{"formula": "MoTe2", "sg": "P-6m2", "case": "substitutional fluorine impurity at the tellurium site, in the growth that favours it most", "xc": "ML-r²SCAN+rVV10 with HSE06 band edges", "remark": "further charges may be stable", "defect formation energy E^f for a mid-gap Fermi level [eV]": 1.79}
{"formula": "NdCrMnB6", "sg": "Imm2", "xc": "ML-r2SCAN meta-GGA", "remark": "4f levels left out", "estimated E_g [eV]": 0.00}